Machine-learning estimates for real and hypothetical materials (not simulated directly):

1. hexagonal Nd(0001)/cubic NaCl(110) interface: ML-r2SCAN+rVV10 with HSE06 band edges (remark: this method failed a lab check; 4f levels left out) n-SBH 1.0 eV
2. trigonal Sc2C(0001)/cubic SnF3(100) interface: ML-r2SCAN+rVV10 with HSE06 band edges (remark: this method failed a lab check) n-SBH 0.7 eV